Formula & Space group & Case & Method & Remark & Result \\
\hline
O₆PtScSe & #102 & - & ML-r2SCAN+U & - & formation energy -1.50 eV/atom \\
CoMgO₈P₂Sr & #2 & - & ML-r2SCAN+U & - & electron effective mass 45 m_e \\
Pb₃Si₂Sn₁₅ & #63 & (0 1 1) face & ML-DFT-r2SCAN & - & work function 4.24 eV \\
β-Al1.25In0.25Ga0.5O3/β-Al1.25Ga0.75O3 on β-In0.25Ga1.75O3(−201) & - & - & an ML model of a dielectric-dependent hybrid with spin–orbit coupling & this method failed a lab check & electron barrier from the first layer into the second 0.20 eV \\
YS on InAlP2(001) & - & - & ML-DFT-r2SCAN & - & interface energy 0.03 J/m² \\
CsF₇Nb & #14 & - & ML-DFT-HSE06 & - & predicted band gap 4.86 eV \\
P6₃/mmc AgCoO₂ (101̄0) on I4mm BaSrTi₂O₆ (100) [perovskite (110)] & - & - & ML-r2SCAN+rVV10 with HSE06 band edges & - & valence offset (film less substrate) 1.25 eV \\
Fm-3m Al(110) on Ama2 Sr2SnS4(010) & - & - & ML-r2SCAN+rVV10 with HSE06 band edges & this method failed a lab check & electron barrier 0.96 eV \\